A fitted model's guesses for real and hypothetical materials

We ran ML-r²SCAN+rVV10 on monoclinic Sc2Rb2As2O (11-3) [C2/m] and found that its surface energy is 0.59 J/m2.
We ran ML-r²SCAN+rVV10 with HSE06 band edges on LiF(110) (rock salt structure) covered by Re(0001) and found that its electron barrier is 6.04 eV.
When triclinic SeIrRhSiAs (001) [P1] is calculated with an ML model of the study of adsorption in HSE06+D4 (starting from r²SCAN's structures), the adsorption energy of C by HSE06+D4 is 3.36 eV.
We ran ML-r²SCAN+rVV10 on amorphous Ta75Cr14Pt11 oxide (remark: a learned potential made the glass) and found that its Young's modulus is 87 GPa.
When monoclinic Al2S3 (11-1) [Cc] is calculated with ML-r²SCAN, the surface energy is 0.52 J/m2.
We ran ML-r²SCAN on cubic Mg4Se3S [Pm-3m] (absolute temperature 300 K) and found that its isotopically pure lattice thermal conductivity is 7.5 W/(m K).
When monolayer MoSSe (S side down) on PdBi2 is calculated with ML-r²SCAN+rVV10 with HSE06 band edges (remark: this method failed a lab check), the electron barrier is 0.19 eV.
When the Si_Al defect in orthorhombic Al4BaO7 [Pmn2_1] is calculated with ML-HSE06 (remark: further charges may be stable), the transition level above valence band (+1/0) is 5.89 eV.
We ran ML-r²SCAN+rVV10 on GaAl3N4 [P21/c] and found that its hole mass is 1.70 m_e.
When KInHfTeSe6 [P312] is calculated with ML-r²SCAN, the electronic permittivity by r2SCAN is 7.72.
When rhombohedral Cs3SeF [R-3m] is calculated with ML-r²SCAN+rVV10, the hole mass is 5.0 m_e.
We ran ML-r²SCAN+rVV10 on ZrO2-terminated BaZrO3(001) (cubic perovskite structure) covered by Ba(110) (remark: this method failed a lab check) and found that its work of separation is 1.31 J/m².
We ran ML-r²SCAN on amorphous SiO2/HfO2 with a mixed-oxide dipole layer (50% Ba, 50% Tm) (remark: a learned potential made the glass; this method failed a lab check; the HfO2 is largely crystalline) and found that its threshold shift is -0.888 V.
When amorphous Al2O3–Ga2O3 (69 mol% Al2O3, 31 mol% Ga2O3) is calculated with ML-r²SCAN (remark: a learned potential made the glass), the estimated gap with tail states is 3.68 eV.
We ran ML-r²SCAN+rVV10 on ZrRu(110) on a hexagonal MoS2(0001) substrate (remark: this method failed a lab check) and found that its work of separation is 1.69 J/m².
When Ag3Sn on top of Ge(110) is calculated with ML-r²SCAN, the interface energy is 0.68 J/m².
We ran ML-r²SCAN+rVV10 on orthorhombic Y3As2Te [Immm] and found that its formation energy is -1.81 eV/atom.
When WOs on amorphous HfO2 is calculated with ML-r²SCAN (remark: a learned potential made the glass), the unrelaxed work of separation is 2.84 J/m².
When orthorhombic PaSr3LiN4 (100) [Pnna] is calculated with ML-r²SCAN, the surface energy is 0.85 J/m2.
We ran ML-r²SCAN on cubic Hf3SiS8 [P-43m] (remark: without LO-TO splitting) and found that its highest zone-center phonon frequency is 482 cm-1.
When tetragonal NiMnSrP2 (001) [I-4m2] is calculated with ML-r²SCAN, the surface energy is 0.80 J/m2.
We ran ML-r²SCAN with hybrid band edges on an a-Nd0.7Ti0.3O1.65/4H-SiC gate stack (remark: a learned potential made the glass; this method failed a lab check; 4f levels left out) and found that its electron barrier is 0.07 eV.
We ran ML-r²SCAN+rVV10 on tetragonal Sn2H11C7N5 [I-42m] and found that its hole mass is 2.20 m_e.
We ran ML-r²SCAN+U on triclinic Mn6HgO13 [P-1] and found that its formation energy is -1.67 eV/atom.
We ran ML-RPBE on tetragonal Pd2VMg (101) [P4/mmm] and found that its adsorption energy of C by RPBE is 2.15 eV.
When monoclinic Ni2CuTi2SrP4O20 (010) [P2_1] (from the bulk band edges) is calculated with ML-r²SCAN+U, the ionization energy is 7.87 eV.
When an Al0.1875Ga0.8125As/Si0.40625Ge0.59375 heterostructure on a (001) GaAs substrate is calculated with ML-HSE06 + spin-orbit coupling (remark: this method failed a lab check), the hole barrier from the first layer into the second is -0.38 eV.
When orthorhombic Pt4Rh4Hf3Lu [Fmm2] is calculated with ML-r²SCAN, the bulk modulus is 206 GPa.
We ran ML-r²SCAN+rVV10 on rhombohedral Nb2Ba4TeO12 (01-18) [R3m] (from the bulk band edges) and found that its ionization energy is 5.83 eV.
When trigonal Al3Ca3Ge2SbO14 [P321] is calculated with ML-DD-RSH-CAM with spin-orbit coupling, the estimated band gap is 7.70 eV.
When monoclinic Ga2Al2P3N (100) [C2] is calculated with ML-r²SCAN, the ionization energy is 5.54 eV.
We ran ML-HSE06 + spin-orbit coupling on Ge0.96875Sn0.03125/Ge on GaAs(001) (remark: this method failed a lab check) and found that its electron barrier from the first layer into the second is 0.05 eV.